Learned estimates of DFT results for real and hypothetical materials.

ML-r2SCAN meta-GGA run on Fe3Ga electrode on a-ZrO2 (remark: a learned potential made the glass; this method failed a lab check) finished: effective work function = 4.24 eV